Surrogate-model predictions

{"formula": "I4/m Nb4N5(001) on Pm-3m FeNi3(100)", "xc": "ML-r2SCAN+rVV10", "separation work [J/m2]": 3.1}
{"formula": "La(001)/rock salt-type TaC(001)", "xc": "ML-r2SCAN+rVV10", "remark": "this method has passed no lab check, and failed one on pairs that react", "ideal work of separation (W_sep) [J/m2]": 2.28}
{"formula": "Y4C5(010)/PdTe(10-10) interface", "xc": "ML-r2SCAN+rVV10", "separation work [J/m2]": 1.94}
{"formula": "MnIr(110)/RbDyO2(10-14) interface", "xc": "ML-r2SCAN+rVV10", "remark": "this method failed a lab check: work of separation", "separation work [J/m2]": 1.97}
{"formula": "TiCoSb(110)/Bi2O2Se(103) interface", "xc": "ML-r2SCAN+rVV10", "separation work [J/m2]": 1.78}
{"formula": "In(101)/ilmenite-type ZnTiO3(10−14)", "xc": "ML-r2SCAN+rVV10", "remark": "this method failed a lab check: a work of adhesion's change between two substrates", "ideal work of separation (W_sep) [J/m2]": 0.59}
{"formula": "P-6m2 WC(10-11) on P-6m2 TaN(10-10)", "xc": "ML-r2SCAN+rVV10", "separation work [J/m2]": 3.52}
{"formula": "CuAl2(110)/Os(0001) interface", "xc": "ML-r2SCAN+rVV10", "separation work [J/m2]": 4.62}
{"formula": "P63/mmc Ru(10-10) on P42/mnm NiF2(110)", "xc": "ML-r2SCAN+rVV10", "remark": "this method failed a lab check: work of separation", "separation work [J/m2]": 1.23}
{"formula": "YH2(111)/RbLaO2(0001) interface", "xc": "ML-r2SCAN+rVV10", "remark": "this method failed a lab check: work of separation", "separation work [J/m2]": 0.22}
{"formula": "Be2C(111)/Mg2Ge(110) interface", "xc": "ML-r2SCAN+rVV10", "separation work [J/m2]": 0.53}
{"formula": "Fm-3m Al(111) on Fm-3m CeO2(111)", "xc": "ML-r2SCAN+rVV10", "remark": "this method failed a lab check: work of separation", "separation work [J/m2]": 1.72}
{"formula": "P63/mmc Hf3Al3C5(0001) on P6/mmm LaGa2(0001)", "xc": "ML-r2SCAN+rVV10", "separation work [J/m2]": 2.62}
{"formula": "Pt3Te4(0001)/LaRh2(111) interface", "xc": "ML-r2SCAN+rVV10", "separation work [J/m2]": 1.85}
{"formula": "C2/m HgCdO2(11-1) on Fd-3m C(111)", "xc": "ML-r2SCAN+rVV10", "separation work [J/m2]": 2.11}
{"formula": "TiRe(111)/CaMoO4(112) interface", "xc": "ML-r2SCAN+rVV10", "remark": "this method failed a lab check: work of separation", "separation work [J/m2]": 1.96}
{"formula": "BaAg2(011)/SnS(100) interface", "xc": "ML-r2SCAN+rVV10", "remark": "this method failed a lab check: work of separation", "separation work [J/m2]": 0.75}
{"formula": "Pm-3m TlCl(110) on Pbca HfO2(010)", "xc": "ML-r2SCAN+rVV10", "separation work [J/m2]": 1.04}
{"formula": "P63/mmc NbSe2(0001) on P42/mnm RuO2(100)", "xc": "ML-r2SCAN+rVV10", "separation work [J/m2]": 0.43}
{"formula": "IrO2(100)/AlB2-type YSi2(11-20) interface", "xc": "ML-r2SCAN+rVV10", "separation work [J/m2]": 3.61}
{"formula": "Zn(0001)/Rh(111) interface", "xc": "ML-r2SCAN+rVV10", "separation work [J/m2]": 4.13}
{"formula": "ScRh3(110)/TlBr(110) interface", "xc": "ML-r2SCAN+rVV10", "remark": "this method failed a lab check: work of separation", "separation work [J/m2]": 1.65}
{"formula": "HfH2(101)/Ni3Sn4(001) interface", "xc": "ML-r2SCAN+rVV10", "separation work [J/m2]": 2.09}
{"formula": "Rh(110)/Ga(001) interface", "xc": "ML-r2SCAN+rVV10", "separation work [J/m2]": 4.5}